Estimates for ideal, clean interfaces

| Compound | Method | Work of separation W_sep [J/m2] |
|---|---|---|
| NbP(001) deposited on Pt2Ge3(001) | estimated r2SCAN+rVV10 | 3.6 |